tetragonal Ga2MnNiLa [P4/nmm], (001)-oriented surface
functional: an ML model of the study of adsorption in HSE06+D4 (starting from r²SCAN's structures)
adsorption energy of OH by HSE06+D4: -1.90 eV

BaCaGe [Pnma], at 300 K
functional: ML-r²SCAN
isotopically pure lattice thermal conductivity: 1.54 W/(m K)

Mn$_{2}$Rh$_{3}$Au (201) surface [Pmna]
functional: ML-r²SCAN
surface energy: 1.82 J/m2

TlInGeCl6 [P312]
functional: ML-r²SCAN+rVV10
energy of formation: -1.19 eV/atom

N-doped Cu at 400 K
functional: ML-r²SCAN
free energy of segregation to grain boundaries: -0.68 eV

Rh(001) on Mo2C(101) (ζ-Fe2N structure)
functional: ML-r²SCAN+rVV10
remark: this method failed a lab check
work of separation: 4.77 J/m²

K4In3GaP4 [Pm]
functional: ML-HSE06
predicted band gap: 1.23 eV

SrAc$_{2}$Al$_{3}$GaO$_{10}$ [Imm2]
functional: ML-r²SCAN
mean electron mass: 0.43 m_e